Surrogate-model predictions

- Rh (111)/Ta-terminated Ta2B (001): ML-predicted r2SCAN+rVV10 (remark: this method has passed no lab check, and failed one on pairs that react) work of separation 6.09 J/m²
- Cu (100) (Fm-3m) grown on CaO2 (001) (I4/mmm): ML-predicted r2SCAN+rVV10 (remark: this method failed a lab check: work of separation) work of separation 3.19 J/m²
- HfIr3 (111) (Pm-3m) grown on VB (010) (Cmcm): ML-predicted r2SCAN+rVV10 work of separation 5.32 J/m²
- Ni3Si (111) (Pm-3m) grown on PtSe2 (0001) (P-3m1): ML-predicted r2SCAN+rVV10 work of separation 1.45 J/m²
- Th (100) (Fm-3m) grown on Y2Si2O7 (110) (C2/m): ML-predicted r2SCAN+rVV10 (remark: this method failed a lab check: work of separation) work of separation 1.12 J/m²
- CuAl2 (110) (I4/mcm) grown on Ba2ZnN2 (001) (I4/mmm): ML-predicted r2SCAN+rVV10 (remark: this method failed a lab check: work of separation) work of separation 1.55 J/m²
- MnPt (110) (P4/mmm) grown on Ga (100) (Cmce): ML-predicted r2SCAN+rVV10 work of separation 2.94 J/m²
- KTbS2 (10-14) (R-3m) grown on BaHfN2 (001) (P4/nmm): ML-predicted r2SCAN+rVV10 work of separation 1.06 J/m²
- Fm-3m Rh(100) on Pnma Ru4Si3(001): ML-predicted r2SCAN+rVV10 work of separation 4.98 J/m²
- Ta (110) (Im-3m) grown on GeTe (111) (Fm-3m): ML-predicted r2SCAN+rVV10 (remark: this method failed a lab check: work of separation) work of separation 2.96 J/m²
- TaC (100) (Fm-3m) grown on Ag2BaSnS4 (001) (I222): ML-predicted r2SCAN+rVV10 (remark: this method failed a lab check: work of separation) work of separation 0.85 J/m²
- Fm-3m LaTe(100) on P6/mmm TiB2(10-11): ML-predicted r2SCAN+rVV10 work of separation 1.62 J/m²